| Formula | Space group | System | Functional | Remark | Result |
|---|---|---|---|---|---|
| CuBC4N4 | F-43m | N(Cu) | ML-DFT-HSE06 | further charges may be stable | (0/-1) acceptor level above the valence band 2.66 eV |
| KNbS5 (potassium niobium sulfide) | P2_1/c | temperature: 300 | ML-r2SCAN+rVV10 | - | direction-averaged phonon thermal conductivity of the isotopically pure crystal at 300 K from the Boltzmann transport equation with r2SCAN 0.84 W m⁻¹ K⁻¹ |
| SrNaSF | Pbca | - | ML-DFT-r2SCAN | - | static relative permittivity 9.2 |
| NpZrS4 | C2/m | - | ML-DFT-HSE06 | - | clamped-ion dielectric permittivity ε(∞) 6.58 |
| PdH/Cd2SeTe(110) interface | - | - | ML-DFT-r2SCAN | - | interfacial energy 0.21 J m⁻² |
| (110) Ce4NS3I3 surface | Cmc2_1 | from the bulk band edges | ML-DFT-r2SCAN | - | ionization energy 4.35 eV |
| SrAuIn intermetallic | Pnma | - | ML-DFT-r2SCAN | - | room-temperature resistivity 33.2 micro-ohm cm |
| InAlO3 (indium aluminum oxide) | P6_3/mmc | (0001)-oriented surface | an ML model of the study of adsorption in HSE06 (starting from r2SCAN's structures) | - | energy of adsorption of OH from the Heyd–Scuseria–Ernzerhof (HSE06) functional 1.50 eV |
| YbZr2Pb intermetallic | Cmcm | (101)-oriented surface | ML-DFT-r2SCAN | - | OH adsorption energy (r2SCAN) -2.63 eV |
| R-3 MgPdF6(0001) on Pmc21 AlGaN2(010) [wurtzite (10-10)] | - | - | ML-r2SCAN+rVV10 with HSE06 band edges | - | VBO (MgPdF6 relative to AlGaN2) -2.33 eV |
| Al0.4375Ga0.5625N/In0.25Al0.3125Ga0.4375N on GaN(0001) | - | - | ML-HSE06 + spin-orbit coupling | this method failed a lab check | VBO (Al0.4375Ga0.5625N relative to In0.25Al0.3125Ga0.4375N) -0.34 eV |
| CsNdS2 (cesium neodymium sulfide) | R-3m | - | ML-DFT-r2SCAN | - | ion-clamped dielectric constant (r²SCAN) 4.66 |
| C36H36Fe2O2S2Ge | P1 | - | ML-r2SCAN+rVV10 | - | average electron effective mass 13.2 mₑ |
| K5GeP3 | Pnma | (001) surface, from the bulk band edges | ML-r2SCAN+rVV10 | - | ionization energy 2.24 eV |
| SrAlF5 | C2/c | - | ML-DFT-r2SCAN | - | predicted band-gap energy 7.68 eV |
| LiScTi2Te6 (lithium scandium titanium telluride) | P-31m | (0001)-oriented surface | ML-RPBE | - | ΔE_ads(OH) at the RPBE level 0.50 eV |